At the ML-r2SCAN level, Al$_3$C$_2$N (Cm, no. 8) (remark: without LO-TO splitting) shows a highest zone-center phonon of 1015 cm-1.

According to ML-r2SCAN, Ni$_{12}$CoCr$_3$ (P4/mmm, no. 123) has a plasma frequency of 3.68 eV.

According to ML-r2SCAN+rVV10, Mg(0001) on ZrC(110) (rock salt structure) (remark: this method failed a lab check) has a work of separation of 2.87 J/m².

According to ML-r2SCAN with HSE06 band edges, Au2Bi on 3C-SiC(110) (remark: this method failed a lab check) has an electron barrier of 0.50 eV.